formula, space group, case, theory, remark, result
SrCaZnP2, Cmc21, at 300 K, ML-r2SCAN+rVV10, -, isotopically pure lattice thermal conductivity 3.0 W/m·K
a-(La2O3)0.504(SnO2)0.256(SiO2)0.12(ZrO2)0.12, -, -, ML-r²SCAN, a learned potential made the glass, ε_s 22
Ba2GeSe2S2, Ama2, -, ML-HSE, -, ε_inf 4.8
HfAs, Cmcm, (1 1 0) surface, ML-r²SCAN, -, surface energy per unit area 1.2 J/m2